Every entry in this file is a machine-learned estimate of what the listed functional would return, not a calculated or measured result. Some random noise has been added.

For reference, the ML-predicted HSE06 pairwise binding energy for an added vanadium atom on top of the layer directly beside the Sb_S substitutional defect in monolayer WS2 (remark: all defects neutral) is 1.49 eV.
At the ML-predicted HSE06 level, the binding energy (separated minus paired, all defects neutral) for O substituting for Se paired with an adsorbed Ru atom at nearest-neighbour distance in monolayer WSe2 is 0.5 eV.
At the ML-predicted HSE06 level, the complex binding energy (sum of the two neutral formation energies minus that of the neutral pair) for the 1NN complex of Na at an interstitial site with a vacant Si site in Si2N2O is 6.1 eV.
According to ML-predicted HSE06, the binding energy (separated minus paired, all defects neutral) for the S_i defect and the Ag_Ca substitutional defect in adjacent positions in the fluorite CaF2 lattice equals about 2.4 eV.
In this work, the binding energy (separated minus paired, all defects neutral) for the first-neighbour pair formed by an interstitial Cr atom and one Ru atom in place of a host Ga atom in wurtzite GaN at the ML-predicted HSE06 level is 2.6 eV.
When SiC (F-43m) containing one N atom in an interstitial position and the Zn_i defect as nearest neighbours is treated with ML-predicted HSE06, the defect binding energy (pair and separate parts all uncharged, positive means bound) is 2.26 eV.
The short answer is that the ML-predicted HSE06 defect-pair binding energy for the first-neighbour pair formed by Sc substituting for Y and the Zn_i defect in Y2O3 (remark: all defects neutral) is 1.3 eV.
With exchange and correlation described by ML-predicted HSE06, the pair binding energy (energy of the isolated neutral defects minus that of the neutral pair) for monoclinic HfO2 with Te on the O sublattice sitting right next to C at an interstitial site is 0.1 eV.
The table lists the ML-predicted HSE06 binding energy (energy released when two neutral defects form a neutral pair) for the nearest-neighbour pair of Be on the Zn sublattice and substitutional Au on the Zn site in zinc-blende ZnSe as 0.82 eV.
The entry for a single O vacancy immediately neighbouring the Zn-on-Si substitution in orthorhombic Si2N2O (remark: all defects neutral) records the ML-predicted HSE06 defect-defect binding energy as about 3.7 eV.
With ML-predicted HSE06, the pair dissociation energy (energy needed to split the neutral pair into isolated neutral defects) for substitutional Mo on the Zn site in the first coordination shell of C occupying one Zn site in wurtzite ZnO is 0.6 eV.
System: a vacancy on the Ge sublattice directly beside Sb occupying one Ge site in quartz-type GeO2 (remark: all defects neutral); functional: ML-predicted HSE06; binding energy: about 4.9 eV.
Here the defect-pair binding energy (all species neutral, positive for attraction) for AlAs containing one Ag atom in an interstitial position and Ni occupying one Al site as nearest neighbours is given by ML-predicted HSE06 as 1.0 eV.
Here the defect-defect binding energy for a single Ta interstitial and substitutional C on the O site in adjacent positions in the ZrO2 lattice (remark: all defects neutral) is given by ML-predicted HSE06 as 5.59 eV.
